Surrogate-model predictions

ML-HSE06 predicts that a defect pair of Cu in an interstitial position and a Zr-for-Al substitution (Cuᵢ–Zr_Al) in theta-Al₂O₃ (remark: shallow levels aren't counted) has a transition level above valence band (0/-1) of 6.26 eV.
ML-HSE06 predicts that Ga on Hf's site next to Zn on Zr's site in HfZrO4 in Pc (an ordered alloy) (remark: shallow levels aren't counted) has a transition level above valence band (+1/0) of 0.63 eV.
ML-HSE06 predicts that interstitial K next to interstitial Li in cubic Y2O3 in Ia-3 (remark: shallow levels aren't counted) has a transition level above valence band (+2/0) of 5 eV.
estimated HSE06 gives a defect pair of a missing Hf atom and a K-for-Hf substitution (v_Hf–K_Hf) in monoclinic HfO₂ (remark: shallow levels aren't counted) a transition level above valence band (0/-1) of 1.11 eV.
ML-estimated HSE06 predicts that a defect pair of Na in an interstitial position and an O-for-C substitution (Naᵢ–O_C) in 4H-SiC (remark: shallow levels aren't counted) has a transition level above valence band (+3/+2) of 1.14 eV.
estimated HSE06 gives a defect pair of O in an interstitial position and Li in an interstitial position (Oᵢ–Liᵢ) in beta-Si₃N₄ in #176 (remark: shallow levels aren't counted) a transition level above valence band (+1/-1) of 1.67 eV.
estimated HSE06 predicts that a defect pair of a Zr-on-O antisite defect and a Mg-for-Zr substitution (Zr_O–Mg_Zr) in monoclinic ZrO₂ (remark: shallow levels aren't counted) has a transition level above valence band (-1/-2) of 4.36 eV.
ML-HSE06 gives a defect pair of Co in an interstitial position and an In-for-Al substitution (Coᵢ–In_Al) in AlN (remark: shallow levels aren't counted) a transition level above valence band (+2/+1) of 1.6 eV.
surrogate HSE06 gives a defect pair of Cr in an interstitial position and a single vacancy (Crᵢ–v_Si) in Si (remark: shallow levels aren't counted) a transition level above valence band (0/-1) of 0.75 eV.
ML-HSE06 predicts that a defect pair of a Ga-for-Zn substitution and a Ga-for-O substitution (Ga_Zn–Ga_O) in ZnO (remark: shallow levels aren't counted) has a transition level above valence band (+4/+2) of 0.46 eV.
ML-estimated HSE06 predicts that P on Ga's site next to Zn on Ga's site in zinc-blende GaAs in F-43m (remark: shallow levels aren't counted) has a transition level above valence band (0/-1) of 1.13 eV.
surrogate HSE06 predicts that Hf on Ge's site next to interstitial F in diamond-cubic Ge in Fd-3m (remark: shallow levels aren't counted) has a transition level above valence band (+1/-1) of 0.17 eV.